1L SnS/Pd (110) interface by ML-r²SCAN+rVV10 with HSE06 band edges (remark: this method failed a lab check) => n-type Schottky barrier 0.9 eV
a-HfZnOxNy (Hf:Zn = 97:3, O:N = 54:46) by ML-r²SCAN+rVV10 (remark: a learned potential made the glass) => density ρ 10.0 g cm⁻³
O21Ge8 in I41/a, Ge and O on each other's sites, charge: 0 by ML-r2SCAN => E_f (close antisite pair) 5.2 eV
a-As29Ge29Si42 by ML-r²SCAN+rVV10 (remark: a learned potential made the glass) => density ρ 4.3 g cm⁻³
RbSO2Br in Pmmn, O migration by the vacancy mechanism, charge: -2, path: the easiest by ML-r²SCAN+U on a learned potential's paths => activation energy for migration 0.5 eV
CaPdZn3 in P2_1/m by ML-r2SCAN => plasma energy 4.9 eV
CuTiO3 in R-3 by ML-r²SCANh => ε∞ 5.6
C7H4O2SZn in C2/c by ML-HSE06 => predicted band-gap energy 3.8 eV